Rough figures, taken from calculations and perturbed at random.

With the approximate r²SCAN+rVV10 functional, the ideal work of separation for Y2C3 (100) with a Be (0001) overlayer works out to about 2.04 J m-2.
For Pnma LaAsTe(001) on R-3 MgTiO3(0001), we find the approximate r²SCAN+rVV10 ideal work of separation to be about 1.41 J m-2.
The approximate r²SCAN+rVV10 prediction for the ideal work of separation of ScAlO3 (001) with a c-BN (110) overlayer is 1.56 J m-2.
[approximate r²SCAN+rVV10] The ideal work of separation for Si (100) with a ZrIr3 (100) overlayer (remark: this method failed a lab check: work of separation) is 5.88 J m-2.
For reference, the approximate r²SCAN+rVV10 ideal work of separation for NiSi (001) with a NbP (103) overlayer is about 2.4 J m-2.
Using approximate r²SCAN+rVV10, we find that the ideal work of separation for the interface between TiAl (101) and CaF2 (111) (remark: this method failed a lab check: a work of adhesion's change between two substrates) is about 0.60 J m-2.
Note on Fm-3m ThN(100) on R-3 Pd20Te7(11-20): ideal work of separation with approximate r²SCAN+rVV10 is about 2.48 J m-2.
For the ideal work of separation for AgCoO2 (0001) with a NbGa3 (101) overlayer (remark: this method failed a lab check: work of separation), the approximate r²SCAN+rVV10 value is 3.23 J m-2.
We consider InAs (110) with a MoP (10-10) overlayer (remark: this method failed a lab check: work of separation), for which the approximate r²SCAN+rVV10 ideal work of separation is about 0.86 J m-2.
The approximate r²SCAN+rVV10 result for the ideal work of separation of the interface between AgMg (110) and B-terminated ZrB2 (0001) is 3.1 J m-2.
For the interface between Os (0001) and Pt2Si (101), the ideal work of separation at the approximate r²SCAN+rVV10 level of theory is 3.81 J m-2.
